Machine-learning estimates, not calculations

ML-r²SCAN+rVV10 run on Pn-3m SiC2N4(100)/P-421m BaS3(001) finished: work of separation = 1.3 J/m²
ML-r²SCAN+rVV10 run on P63/mmc Be(0001)/P63/mmc Tm(0001) finished: work of separation = 3.2 J/m²
ML-r²SCAN+rVV10 run on I4/mcm TiSb2(110) on P41212 Ti5Si4(001) finished: work of separation = 2.5 J/m²
ML-r²SCAN+rVV10 run on Ibam V6Si5(110)/P63/mmc C(0001) finished: work of separation = 0.3 J/m²
ML-r²SCAN+rVV10 run on Pnma SnS(100)/P-3m1 CaMg2N2(0001) finished: work of separation = 0.6 J/m²
ML-r²SCAN+rVV10 run on P-3m1 PtSe2(0001) on Cmcm V2B3(111) finished: work of separation = 1 J/m²
ML-r²SCAN+rVV10 run on Fm-3m InTe(100)/Cmcm CaTi2O4(001) finished: work of separation = 1.3 J/m²
ML-r²SCAN+rVV10 run on P-3m1 Ba3MgNb2O9(0001)/Cm ScAl3N4(010) [wurtzite (11-20)] finished: work of separation = 1.8 J/m²
ML-r²SCAN+rVV10 run on interface between Co(0001) and N-terminated TaN(0001) (tungsten carbide structure) (remark: this method has passed no lab check, and failed one on pairs that react) finished: work of separation = 3.7 J/m²
ML-r²SCAN+rVV10 run on interface between Cd(0001) and Sb2O3(100) (valentinite type) (remark: this method failed a lab check: a work of adhesion's change between two substrates) finished: work of separation = 0.2 J/m²
ML-r²SCAN+rVV10 run on P63/mcm Zr5Si3(10-10)/P21/c Pd7Se2(001) finished: work of separation = 4 J/m²
ML-r²SCAN+rVV10 run on Immm Ti3B4(001) on P63/mmc PdTe(10-10) finished: work of separation = 2.6 J/m²